Surrogate-model predictions

cubic MgPd(100)/post-perovskite CaPtO₃(011) interface by ML-estimated r2SCAN+rVV10 (remark: this method failed a lab check: work of separation) → ideal work of separation (W_sep) 3.77 J/m2
Pm-3m ErMg(111) on P63/mmc Os(0001) by ML-estimated r2SCAN+rVV10 → ideal work of separation (W_sep) 3.71 J/m2
tetragonal Ta₂Se(001)/cubic Lu₂Ti₂O₇(100) interface by ML-estimated r2SCAN+rVV10 (remark: this method failed a lab check: work of separation) → ideal work of separation (W_sep) 0.85 J/m2
hexagonal NbB₂(112̄0)/tetragonal Ti₄O₅(100) interface by ML-estimated r2SCAN+rVV10 → ideal work of separation (W_sep) 3.27 J/m2
orthorhombic KAs(001)/tetragonal ThOTe(001) interface by ML-estimated r2SCAN+rVV10 → ideal work of separation (W_sep) 0.39 J/m2
cubic LaSn₃(100)/trigonal BaMg₂Sb₂(101̄1) interface by ML-estimated r2SCAN+rVV10 (remark: this method failed a lab check: work of separation) → ideal work of separation (W_sep) 0.98 J/m2
hexagonal ZrNi₃(101̄0)/tetragonal Ag₂BaGeS₄(100) interface by ML-estimated r2SCAN+rVV10 (remark: this method failed a lab check: work of separation) → ideal work of separation (W_sep) 1.98 J/m2
L12-ordered CuAu₃(110)/tetragonal Cu₂WS₄(001) interface by ML-estimated r2SCAN+rVV10 (remark: this method failed a lab check: work of separation) → ideal work of separation (W_sep) 0.93 J/m2
triclinic In₄Sn₃O₁₂(001)/trigonal La₂O₃(011̄1) interface by ML-estimated r2SCAN+rVV10 → ideal work of separation (W_sep) 1.44 J/m2
CuAu-type NbIr(100)/cubic CoSi₂(111) interface by ML-estimated r2SCAN+rVV10 → ideal work of separation (W_sep) 4.32 J/m2
AlF₃(112̄0) (rhombohedral trifluoride type) covered by Ir(111) by ML-estimated r2SCAN+rVV10 (remark: this method failed a lab check: a work of adhesion's change between two substrates) → separation work 0.3 J/m2
cubic MgPd(110)/tetragonal TiAl₃(112) interface by ML-estimated r2SCAN+rVV10 → ideal work of separation (W_sep) 2.78 J/m2